The following values are all machine-learning estimates of the named functional's results, rather than calculations or measurements. Some random noise has been added.

For reference, the ML-estimated DFT-HSE06 interstitial trapping energy (energy before capture minus energy after, neutral charge states throughout) for an interstitial platinum atom bound to a dopant-vacancy complex of composition S3V in Ge is 2.0 eV.
Result for tellurium at a site normally held by Si at an interface site in the YIr/Si(001) stack (remark: an idealized interface), ML-estimated DFT-r2SCAN level, segregation energy (best interface site versus semiconductor bulk, negative values favour pile-up): -1.96 eV.
The short answer is that the ML-estimated DFT-HSE06 Eb for neutral pair from neutral constituents (energy released on pairing) for a titanium interstitial next to a scandium interstitial in diamond cubic elemental silicon is 1.4 eV.
For reference, the ML-estimated DFT-r2SCAN interfacial segregation energy (energy at the preferred interface site, taking the semiconductor interior as zero) for interstitial tantalum located at the Si(111)/CaGe₂ boundary (remark: an idealized interface) is -0.5 eV.
If ML-estimated DFT-HSE06 is used for As on Si's site next to interstitial Cu in diamond cubic Si (Fd-3m), the resulting E_bind for neutral defects (energy cost of separating the pair) is 0.12 eV.
As for a lattice vacancy complexed with Mn at an interstitial site (V_Ge–Mn_i) in Ge (germanium), the pair binding energy (energy released on pairing) for neutral pair from neutral constituents with ML-estimated DFT-HSE06 comes out at about 3.0 eV.
Density functional theory with ML-estimated DFT-HSE06 puts the binding energy (neutral pair relative to its separate neutral parts, positive if bound) for an adsorbed cobalt atom and the chromium adatom side by side in monolayer WSe₂ at 1.94 eV.
Result for the complex formed by substitutional carbon and substitutional platinum (C(Si)–Pt(Si)) in silicon (Si), ML-estimated DFT-HSE06 level, binding energy of the complex (positive if bound) for neutral defects: about 0.48 eV.
As for W(110) in contact with Ti₅Si₃(101̄0) across an interface containing 9.2e14 sulfur atoms per square centimetre (remark: this method has passed no lab check, and failed one on pairs that react), the film-substrate work of separation (including relaxation, with the impurity remaining on the surface where it is more stable) with ML-estimated r2SCAN+rVV10 comes out at 1.1 J/m².
If ML-estimated DFT-HSE06 is used for the sodium adatom paired with the Te_S substitutional defect at nearest-neighbour distance in monolayer MoS₂, the resulting pair dissociation energy (energy needed to split the neutral pair into isolated neutral defects) is 0.32 eV.
The binding energy (positive if bound) for neutral pair from neutral constituents for La on Sc's site next to S on O's site in cubic Sc2O3 (Ia-3), according to ML-estimated DFT-HSE06, is 0.72 eV.
Within ML-estimated DFT-HSE06, the capture energy (drop in energy on adding one neutral interstitial to the neutral cluster) for the B_i defect trapped by a vacancy whose nearest neighbours include four Se in diamond-cubic germanium (Fd-3m, No. 227) comes to 1.57 eV.
Estimated binding energy (positive if they attract) (between neutral defects) for the complex formed by a substitutional calcium atom and a substitutional chromium atom in elemental silicon (ML-estimated DFT-HSE06): 2.1 eV.
Applied to La substituting for Si paired with Mg substituting for Si (La(Si)–Mg(Si)) in zinc-blende SiGe (long-range-ordered alloy), ML-estimated DFT-HSE06 gives the binding energy E_b (neutral defects, energy cost of separating the pair) as 1.1 eV.
